Estimates, from a fitted model

Columns: ML-estimated fundamental band gap [eV]; ML-estimated shear modulus [GPa]; ML-estimated thermal conductivity k [W/m·K]; ML-estimated volume per atom [Å³]
Cs$_{2}$AgBiBr$_{5.5}$I$_{0.5}$: 2.21 8.8 0.308 36.8
RbSnSb: 0.50 12.1 1.21 38.2
V4Se3O4: 0.30 33.2 3.13 14.28
BiOBr$_{0.82}$I$_{0.18}$: 2.12 21.9 0.86 21.6
Cs$_{3}$Bi$_{1.9}$Sb$_{0.1}$Br$_{9}$: 2.58 7.1 0.231 38.5
La$_{0.6}$Nd$_{0.4}$I$_{3}$: 2.92 11.4 0.52 39.0
SrGaAgS4: 2.46 21.0 0.84 23.0
Rb$_{2}$TeF$_{6}$: 5.00 9.9 0.81 18.12
Si$_{3}$Fe$_{2}$: 0.57 124 10.6 12.12
Cs$_{2}$AgBiBr$_{3.82}$I$_{2.18}$: 2.18 8.6 0.307 38.6
Li$_{0.37}$Zn$_{0.63}$C$_{1.5}$Ga$_{0.5}$O$_{3}$: 4.56 27.7 2.94 12.53
SrZnW$_{3}$O$_{8}$: 1.31 74 3.25 11.94
BeGeInN$_{3}$ (space group P6$_{3}$mc): 3.00 103 15.0 11.08
GeI$_{3}$: 2.69 5.2 0.89 41.5
BaNaScSe$_{3}$: 2.29 25.3 1.29 26.2
F5PbO2SBrN6: 3.55 5.6 0.70 17.08
Co0.2Ca0.8BiBrO2: 2.45 24.2 1.09 19.04
LiEu$_{0.97}$Ba$_{0.03}$H$_{3}$: 1.53 39.2 4.94 11.04
In$_{5}$AuSe$_{8}$: 1.10 16.1 1.27 27.7
K$_{2}$As$_{3}$O$_{8}$: 4.03 31.1 3.08 14.36
Ba2Al0.08Ga0.92Se5I: 2.02 14.7 0.53 31.7
V$_{0.52}$Ti$_{0.48}$O$_{2}$: 1.16 64 3.23 11.29
Nd$_{3}$Sb$_{2}$AsO$_{9}$: 3.01 35.9 1.53 15.46
Ta2Pd2O7: 1.70 69 6.4 12.03